Surrogate-model predictions

When P63/mcm Hf5Si3(0001) on Pnnm RuP2(010) is calculated with ML-estimated r2SCAN+rVV10 (remark: this method failed a lab check: work of separation), the work of separation is 3.39 J/m².